Machine-learning estimates, not calculations

According to ML-predicted HSE, Lu on C's site next to a vacancy of C in C [Fd-3m] (remark: shallow levels aren't counted) has a transition level ε(2-/3-) measured from the VBM of 4.51 eV.
According to ML-HSE, diffusion of titanium-site calcium via titanium vacancies in rutile TiO2 [P4_2/mnm] (charge state -6) has a migration barrier of 1.87 eV.